Estimated by a model fitted to DFT

ML-predicted HSE06 run on wurtzite ZnO, substitutional Ba on the Zn sublattice next to a N_i interstitial finished: energy released by the reaction Ba_Zn(0) + N_i(-1) → Ba_Zn–N_i(-1) = 0.21 eV
surrogate HSE06 run on orthorhombic Si2N2O, nearest-neighbour configuration of Be substituting for Si and O substituting for N finished: complex binding energy, Be_Si(-1) + O_N(+1) → Be_Si–O_N(0) = 2.05 eV
ML-predicted HSE06 run on rutile SnO2, Li in place of one Sn atom paired with N replacing an O atom finished: charge-neutral pair binding energy = 3.01 eV
ML-estimated HSE06 run on zinc-blende GaAs in F-43m, 1NN complex of W on the Ga sublattice with the B_Ga substitutional defect (remark: shallow levels aren't counted) finished: transition level below conduction band (+2/+1) = 0.96 eV
ML-predicted HSE06 run on hafnon, HfSiO4, complex of substitutional C on the Hf sublattice and a Ni_i interstitial finished: binding energy (positive if they attract) (C_Hf(0) + Ni_i(+1) → C_Hf–Ni_i(+1)) = 2.21 eV
ML-HSE06 run on germanium, Si on Ge's site next to interstitial N (remark: shallow levels aren't counted) finished: energy of the 0/-1 transition above the valence band top = 0.49 eV
ML-estimated HSE06 run on InGaZnO4 in P2/m, complex of Cd substituting for Ga and Y at a Zn site, an ordered alloy finished: binding energy (Fermi level at the valence band's top) = 0.01 eV
estimated HSE06 run on wurtzite BeO, vacancy of O next to interstitial Li finished: binding energy (positive if they attract) (v_O(+2) + Li_i(+1) → v_O–Li_i(+3)) = -1.26 eV
ML-estimated r2SCAN run on ZnSe in F-43m, 0 state of Ge_Zn bound to a nearest-neighbour Zn vacancy, zinc-blende finished: kinetic barrier to long-range diffusion = 1.81 eV
surrogate HSE06 run on zinc-blende AlAs in F-43m, F on the As site paired with a C interstitial (remark: shallow levels aren't counted) finished: transition level above valence band (0/-1) = 1.8 eV
ML-predicted r2SCAN run on AlN in P63mc, vacancy-mediated Mn_Al (V_Al partner) carrying total charge -4, wurtzite finished: long-range migration barrier = 2.34 eV
surrogate HSE06 run on monoclinic HfO2 in P21/c, Cu interstitial next to interstitial F finished: binding energy with the Fermi level at mid-gap = 0.64 eV